Rough figures, taken from calculations and perturbed at random

Q: What does approximate HSE06 give for a Te atom occupying a Si site next to interstitial C in silicon (remark: the host may rearrange around Te_Si–C_i(+1))?
A: The binding energy at E_F = mid-gap is 0.78 eV.

Q: What does approximate HSE06 give for a single Sr atom replacing Hf in the first coordination shell of substitutional Sr on the Hf site in Hf0.5Zr0.5O2 in hafnia's polar orthorhombic form, with Hf and Zr in alternate (001) planes (remark: the host may rearrange around Sr_Hf–Sr_Hf(0))?
A: The binding energy for all-neutral constituents is 0.77 eV.

Task: estimate the approximate HSE06 result for a single Y atom replacing Al in the first coordination shell of one C atom in place of a host O atom in alpha-Al2O3 (remark: C_O–Y_Al(+4) may not be converged; the host may rearrange around C_O–Y_Al(+4)).
Answer: +4/+3 charge-state transition energy above the VBM 1.65 eV

Task: estimate the approximate HSE06 result for C on the O sublattice paired with Mg on the Zr sublattice at nearest-neighbour distance in monoclinic ZrO2 [P21/c].
Answer: fixed-charge binding energy for C_O(+2) + Mg_Zr(-2) → C_O–Mg_Zr(0) 2.07 eV